compound  method  remark  electron Schottky barrier [eV]
Ti5Sn3 on GaN (0001)  ML-r2SCAN with HSE06 band edges  this method failed a lab check  0.3
Mo2B on AlSb (001)  ML-r2SCAN with HSE06 band edges  this method failed a lab check  1.0
Tb on AlGaN2 (10-10)  ML-r2SCAN with HSE06 band edges  this method failed a lab check; 4f levels left out  1.6
Ni3Sb on AlN (000-1)  ML-r2SCAN with HSE06 band edges  this method failed a lab check  3.3
V2AlC on Ge (110)  ML-r2SCAN with HSE06 band edges  this method failed a lab check  0.4
LaGa2 on AlGaN2 (10-10)  ML-r2SCAN with HSE06 band edges  this method failed a lab check  1.8
ErAs on 4H-SiC (0001)  ML-r2SCAN with HSE06 band edges  this method failed a lab check; 4f levels left out  1.7
TaMoN on Si (111)  ML-r2SCAN with HSE06 band edges  this method failed a lab check  0.5
ErPt2 on Si(111), with segregated F  ML-r2SCAN with HSE06 band edges  this method failed a lab check; 4f levels left out  0.6
TaPt2 on Ge (110)  ML-r2SCAN with HSE06 band edges  this method failed a lab check  0.6
ScP on α-Ga2O3 (0001)  ML-r2SCAN with HSE06 band edges  this method failed a lab check  0.4
ReB2 on F-terminated diamond (111)  ML-r2SCAN with HSE06 band edges  this method failed a lab check  0.7